Approximate values from a learned model for real and hypothetical materials.

According to ML-r2SCAN meta-GGA, monoclinic AuIr2S4 (space group No. 10) has an optical permittivity ε_opt of 12.7. At the ML-r²SCAN and HSE06 level, hexagonal Bi2ScAlO6 (space group No. 187) shows an optical permittivity ε_opt of 5.24. According to ML-r2SCAN meta-GGA, In4(TeO4)Se (space group Pmna) has an optical dielectric constant calculated with r2SCAN of 6.86. According to ML-HSE06 hybrid DFT, orthorhombic CuCa3O4 (space group No. 65) has an optical permittivity ε_opt of 3.86. According to ML-r2SCAN meta-GGA, RbBi(SCN)4 (space group P21212) has an optical permittivity ε_opt of 3.88. According to ML-r²SCAN+U and HSE06, monoclinic Mn2Hf3O8 (space group No. 12) has an optical permittivity ε_opt of 3.84. According to ML-r²SCANh, tetragonal BaSr2S3O12 (space group No. 88) has an optical permittivity ε_opt of 2.60. According to ML-r2SCAN meta-GGA, monoclinic Bi4(P2S6)3 (space group No. 14) has an optical dielectric constant calculated with r2SCAN of 7.16. At the ML-r2SCAN meta-GGA level, gurimite (Ba3V2O8) shows an optical permittivity ε_opt of 3.68. According to ML-HSE06 hybrid DFT, monoclinic KCu2Li3P2O8F2 (space group No. 12) has an optical permittivity ε_opt of 2.58. At the ML-r2SCAN meta-GGA level, cubic Cs2AgYF6 (space group No. 225) shows an optical dielectric constant calculated with r2SCAN of 2.40. At the ML-r2SCAN meta-GGA level, orthorhombic Ba2Eu2ZnPtO8 (space group No. 62) shows an optical dielectric constant calculated with r2SCAN of 5.56. At the ML-r2SCAN meta-GGA level, rhombohedral Mg6AlIn9B2O24 (space group No. 146) shows an optical permittivity ε_opt of 3.71. At the ML-HSE06 hybrid DFT level, tetragonal LaY4B6IrO18 (space group No. 139) shows an optical permittivity ε_opt of 3.52. At the ML-r2SCAN meta-GGA level, Cs2NiC2 (space group P-3m1) shows an optical permittivity ε_opt of 6.31. At the ML-r²SCAN and HSE06 level, Ba2CuO2Cl2 (space group I4/mmm) shows an optical permittivity ε_opt of 3.86.